Estimated by a model fitted to DFT

| Compound | Symmetry | System | Method | Remark | Result |
|---|---|---|---|---|---|
| 4H-SiC | - | Mg occupying one Si site and a single Mn interstitial on neighbouring sites | ML-estimated HSE06 | shallow levels aren't counted | transition level above valence band (0/-1) 1.97 eV |
| zinc-blende ZnSe | F-43m | one H atom in an interstitial position adjacent to the O-on-Se substitution | estimated HSE06 | - | neutral binding energy 0.82 eV |
| α-Al2O3 | - | nearest-neighbour configuration of the Ni interstitial and K substituting for Al | ML-predicted HSE06 | - | energy lowering upon pairing, K_Al(-2) + Ni_i(+1) → K_Al–Ni_i(-1) 1.4 eV |
| wurtzite AlN | - | As on N's site next to Mg on Al's site | ML-estimated HSE06 | shallow levels aren't counted | transition level for 0/-1 relative to the VBM 2.27 eV |
| monoclinic ZrO2 | P21/c | nearest-neighbour configuration of the H_i defect and the C_i defect | ML-predicted HSE06 | shallow levels aren't counted | transition level below conduction band (-1/-3) 0.5 eV |
| α-quartz SiO2 | - | As_O substitutional defect adjacent to a single Zr atom replacing Si | ML-estimated HSE06 | - | binding energy at E_F = mid-gap 0.44 eV |
| rhombohedral LaAlO3 | R-3c | indium at an aluminum site paired with a H_i interstitial | surrogate HSE06 | - | charge-neutral pair binding energy 0.12 eV |
| wurtzite ZnO | P63mc | Zn vacancy paired with a Cl interstitial | ML-predicted HSE06 | - | binding energy of the neutral pair 4.16 eV |